| formula | theory | result |
|---|---|---|
| NiPS3(001) on top of CaF2(110) | ML-r²SCAN+rVV10 with HSE06 band edges | conduction band offset (NiPS3 relative to CaF2) -4.62 eV |
| SrMg2Bi2(10-11) on top of triclinic HfZrO4(001) [baddeleyite (001)] | ML-r²SCAN+rVV10 with HSE06 band edges | conduction band offset (SrMg2Bi2 relative to HfZrO4) -0.13 eV |
| SrO(100) on top of RuSb2(110), lattice match 2 | ML-r²SCAN+rVV10 with HSE06 band edges | conduction band offset (SrO relative to RuSb2) 3.11 eV |
| Bi2In4S9(001) on top of Si(111) | ML-r²SCAN+rVV10 with HSE06 band edges | conduction band offset (Bi2In4S9 relative to Si) -0.02 eV |
| Li2S(111) on top of Ba2PCl(10-14) | ML-r²SCAN+rVV10 with HSE06 band edges | conduction band offset (Li2S relative to Ba2PCl) 0.79 eV |
| YCrO3(100) on top of trigonal Si3N4(10-10) | ML-r²SCAN+rVV10 with HSE06 band edges | conduction band offset (YCrO3 relative to Si3N4) -2.88 eV |
| SrSi6N8(010) on top of 4H SiC(11-20) | ML-r²SCAN+rVV10 with HSE06 band edges | conduction band offset (SrSi6N8 relative to SiC) 0.66 eV |
| Bi2O2Se(103) on top of CuGaSe2(110) | ML-r²SCAN+rVV10 with HSE06 band edges | conduction band offset (Bi2O2Se relative to CuGaSe2) -1.13 eV |
| Fd-3m MgIn2S4(100) on Pbam Pb3O4(110) | ML-r²SCAN+rVV10 with HSE06 band edges | conduction band offset (MgIn2S4 relative to Pb3O4) 0.50 eV |
| Al4CO4(010) on top of Bi2SiO5(110), lattice match 2 | ML-r²SCAN+rVV10 with HSE06 band edges | conduction band offset (Al4CO4 relative to Bi2SiO5) 1.03 eV |
| P-421m BaSe3(001) on Cmc21 Si2N2O(110) | ML-r²SCAN+rVV10 with HSE06 band edges | conduction band offset (BaSe3 relative to Si2N2O) -3.67 eV |
| CaF2(110) on top of InSe(0001) [P6_3/mmc] | ML-r²SCAN+rVV10 with HSE06 band edges | conduction band offset (CaF2 relative to InSe) 5.24 eV |